Task: estimate the ML-r2SCAN result for the neutral As vacancy in RbB4CAs3 [P63/mmc, hexagonal] (As-rich chemical potentials).
Answer: formation enthalpy 4.30 eV

Q: What does ML-r2SCAN give for the neutral Te vacancy in CuMnFeTe4 [P4122, tetragonal] (Te-rich chemical potentials)?
A: The formation enthalpy is 1.40 eV.

Q: What does ML-r2SCAN give for the neutral S vacancy in Ca3Na2As2S2 [P63/mmc, hexagonal] (S-rich chemical potentials)?
A: The formation enthalpy is 5.21 eV.

Task: estimate the ML-r2SCAN result for the neutral Au vacancy in La2AuTe [Cmcm, orthorhombic] (Au-rich chemical potentials).
Answer: formation enthalpy 2.26 eV